Estimates, from a fitted model

Columns: ML-estimated band-gap energy [eV]; ML-estimated volume per atom [Å³]; ML-estimated elastic modulus [GPa]; ML-estimated formation enthalpy per atom [eV/atom]; ML-estimated bulk modulus B [GPa]
Mo0.69W0.31N0.73Se1.27: 1.07, 19.0, 77, -0.47, 50.0
Li0.3Ag0.7AlSe2: 2.76, 24, 48.9, -0.90, 51
MoSe1.82Te0.1536S0.0064 [P63/mmc]: 1.44, 20, 83, -0.74, 48.7
Ba3Ga0.97Fe0.03Se4Cl: 2.53, 30, 48.5, -2.00, 37.7
Ca2B6H4O13: 7.06, 9.0, 100, -2.48, 67
Ca0.2Sr1.8Bi4H2O9: 2.97, 15.5, 61, -1.68, 44.2
BaIn3K2Se6: 2.31, 31, 34.6, -1.19, 23.6
Co2RbI3: 1.67, 33, 17.1, -0.63, 14.4
Cs3Bi1.84Sb0.16Br9: 2.56, 38, 17.8, -1.36, 12.6
LiSb3ZnS6: 1.83, 23, 41.9, -0.56, 31.2
SnAg2BeS4: 2.29, 21, 60, -0.52, 62
ordered WSe1.5S0.5: 1.76, 19.7, 94, -0.70, 54
Ba3Se3ClO8: 4.49, 18.4, 57, -2.12, 43.8
Li0.95Zn0.05Ga0.22Sn1.78N3: 2.07, 13.1, 165, -0.28, 119
P0.4As0.6: 0.21, 21, 57, -0.02, 31.4
Cd0.46Zn0.04In2.25Ag0.25Te4: 0.78, 34, 36.3, -0.40, 28.6
Pb4Bi4HgAl2Se14: 0.70, 28, 43.2, -0.49, 37.5
GaErY4Se9: 1.77, 25, 76, -1.87, 63
MgTlBr3: 3.97, 29, 27.3, -1.45, 20.8
Nd3WBr3O6 [P6_3/m]: 3.35, 16.6, 113, -2.97, 93
CuSbPt0.7S1.3: 0.69, 19.5, 79, -0.40, 94
Ga3Ag3Sr2S8: 2.49, 22, 60, -1.08, 51
Mn0.4Ba0.6Sb2S4: 1.35, 25, 40.6, -0.75, 31.2
W2Cs5I13: 0.98, 44, 13.8, -0.98, 10.8
CuRbAsSe3: 1.29, 28, 27.4, -0.52, 20.0
Cs0.8Rb0.2LuS2: 3.82, 28, 71, -2.09, 47.1
Na14V4Zn6O23: 3.24, 13.3, 72, -2.12, 61
AgIn2PO2: 1.14, 17.3, 85, -1.03, 92
Nb8TiCa3O25: 3.52, 12.2, 163, -3.06, 137
Cu1.85ZnCd0.1PbS4.1: 1.18, 21, 67, -0.49, 68
CdGaAlSe4: 2.78, 25, 55, -0.87, 42.6
Mg3NBi0.95Sb0.05: 0.63, 17.1, 133, -0.65, 79